# Estimates from a network trained on simulations for real and hypothetical materials

When amorphous Si$_{23.1}$La$_9$Ta$_{2.4}$O$_{65.6}$ is calculated with ML-r²SCAN (remark: a learned potential made the glass), the estimated energy gap including band tails is 4.37 eV.

We ran ML-HSE06 on amorphous gallium-silicon-tellurium-selenium (11 at.% Ga, 10 at.% Si, 38 at.% Te and 41 at.% Se) (remark: a learned potential made the glass) and found that its estimated gap without tail states is 1.62 eV.

We ran ML-HSE06 on amorphous Si49Mg29Al13Ta9 oxide (remark: a learned potential made the glass) and found that its estimated energy gap including band tails is 5.37 eV.

We ran ML-r²SCAN on amorphous Si$_{24}$Ca$_{12.2}$Sr$_{1.9}$O$_{62}$ (remark: a learned potential made the glass) and found that its estimated energy gap including band tails is 4.41 eV.

When amorphous As32Si10Te58 is calculated with ML-r2SCAN+D3 (remark: a learned potential made the glass), the estimated gap without tail states is 1.10 eV.

When a-SrSiMgON (17.6 at.% Sr, 14.8 at.% Si, 13.9 at.% Mg, 38.6 at.% O and 15 at.% N) is calculated with ML-r²SCAN (remark: a learned potential made the glass), the estimated energy gap including band tails is 2.55 eV.

When amorphous gallium-germanium-silicon-tellurium-sulfur (8 at.% Ga, 7 at.% Ge, 7 at.% Si, 56 at.% Te and 22 at.% S) is calculated with ML-r2SCAN+D3 (remark: a learned potential made the glass), the estimated gap without tail states is 1.13 eV.

When amorphous Ga40Si26Se20S14 is calculated with ML-HSE06 (remark: a learned potential made the glass), the estimated gap without tail states is 2.20 eV.

When amorphous Sb48La42Y10 oxynitride with 12% N is calculated with ML-r²SCAN (remark: a learned potential made the glass), the estimated energy gap including band tails is 2.76 eV.

When amorphous germanium-tellurium-selenium-sulfur (13 at.% Ge, 25 at.% Te, 53 at.% Se and 9 at.% S) is calculated with ML-r2SCAN+D3 (remark: a learned potential made the glass), the estimated gap without tail states is 1.37 eV.

When amorphous silicon magnesium yttrium oxide (Mg/(Si+Mg+Y) = 0.18, Y/(Si+Mg+Y) = 0.09) is calculated with ML-r²SCAN (remark: a learned potential made the glass), the estimated energy gap including band tails is 4.61 eV.

When amorphous La$_{18.5}$Sr$_{11.2}$Si$_{10.4}$O$_{59.8}$ is calculated with ML-r²SCAN (remark: a learned potential made the glass), the estimated energy gap including band tails is 4.03 eV.

When amorphous germanium-arsenic-selenium-sulfur (26 at.% Ge, 14 at.% As, 21 at.% Se and 39 at.% S) is calculated with ML-HSE06 (remark: a learned potential made the glass), the estimated gap without tail states is 2.52 eV.

When amorphous Si$_{29.1}$Ti$_{4.2}$Mg$_{1.4}$O$_{60.1}$N$_{5.2}$ is calculated with ML-HSE06 (remark: a learned potential made the glass), the estimated energy gap including band tails is 3.82 eV.

When amorphous Al$_{17.5}$Y$_{16.4}$Si$_{5.1}$O$_{61}$ is calculated with ML-HSE06 (remark: a learned potential made the glass), the estimated energy gap including band tails is 5.36 eV.

When amorphous antimony-tellurium (16 at.% Sb and 84 at.% Te) is calculated with ML-r2SCAN+D3 (remark: a learned potential made the glass), the estimated gap without tail states is 0.85 eV.